Source of all values: a machine-learned model estimating the named method's output, not calculations or measurements. Some random noise has been added.

Density functional theory with ML-r²SCAN puts the relaxed film-substrate work of separation for a layer of Ti(0001) on a substrate of TiB(210) with 7.7 atoms/nm² of C sandwiched between them (remark: not checked against measurements) at 4.0 J m⁻².
For a system consisting of a Hf–Ti defect pair (Hf_i–Ti_i) in HfO4Si (No. 141), the ML-HSE binding energy (energy released on pairing) for neutral defects is 0.4 eV.
For Mg on C's site next to interstitial Al in C (Fd-3m), the ML-HSE complex binding energy (positive if bound) for neutral defects is 7.9 eV.
For reference, the ML-r²SCAN minimum segregation energy (interface minus semiconductor interior, at the most favourable site) for Bi occupying one Si site at the Si(100) face beneath a layer of a-Al<sub>0.6</sub>Nd<sub>0.4</sub>O<sub>1.5</sub> (remark: an idealized interface; a learned potential made the glass) is about -0.3 eV.
System: one W atom in an interstitial position at the interface that Ge(100) forms with a-AlLaO<sub>3</sub> (remark: an idealized interface; a learned potential made the glass); functional: ML-r²SCAN; dopant segregation energy: -1.1 eV.
The ML-r2SCAN+rVV10 prediction for the relaxed work of separation of an overlayer of Hf(0001) on LiCl(001) with a sheet density of 3.1e14 S atoms per cm² at the buried interface (remark: this method failed a lab check: a work of adhesion's change between two substrates) is 0.57 J m⁻².
Q: What is the ML-r²SCAN interface segregation energy for an interstitial Ti atom at an interface site in the a-Ba<sub>0.8</sub>La<sub>0.2</sub>O<sub>1.1</sub>/Si(100) stack (remark: an idealized interface; a learned potential made the glass)? A: -0.3 eV.
If ML-r²SCAN is used for Au(001) on β-gallia-structured Ga<sub>2</sub>O<sub>3</sub>(010) with 10.2 Cl atoms per square nanometre between them (remark: not checked against measurements), the resulting relaxed separation work is 0.13 J m⁻².
The ML-r²SCAN prediction for the relaxed separation energy per unit area of AgMg(110) on W<sub>2</sub>B(101) with Cl at a dose of 8.2e14 cm^-2 between them (remark: not checked against measurements) is 0.3 J m⁻².
ML-r²SCAN puts the interfacial segregation energy for the Nb interstitial at the interface of TaV<sub>2</sub> on Si(110) (remark: an idealized interface) at about -2.6 eV.
For a system consisting of the Li interstitial added to a vacancy with one C on neighbouring lattice sites in diamond cubic Si (Fd-3m) (remark: all defects neutral), the ML-HSE interstitial trapping energy is 2.4 eV.
With the ML-r²SCAN functional, the interfacial segregation energy (energy at the preferred interface site, taking the semiconductor interior as zero) for Al substituting for Si at the interface of YB<sub>2</sub> on Si(111) (remark: an idealized interface) works out to -0.4 eV.
Within the ML-HSE approximation, the pair binding energy (neutral defects, positive means attraction) for a complex of a Ba atom occupying a Zr lattice site and interstitial S in zircon (ZrSiO4) takes the value 3.0 eV.
Method: ML-r²SCAN; property: segregation energy (dopant energy at the best interface site minus that inside the semiconductor); structure: the Cu interstitial where Ir<sub>2</sub>Si (Co2Si type) meets SiGe(110) (remark: an idealized interface); value: -1.10 eV.
In the case of the O interstitial at an interface site in the Zr<sub>5</sub>Te<sub>4</sub> (relaxed from COD 8101423)/Si(110) stack (remark: an idealized interface), the best-site segregation energy from ML-r²SCAN is -1.19 eV.
For the strontium–tin complex (Sr_{Si}–Sn_{Ge}) in zinc-blende SiGe (modeled as an ordered alloy), we find the ML-HSE binding energy (positive if they attract) (between neutral defects) to be 0.2 eV.
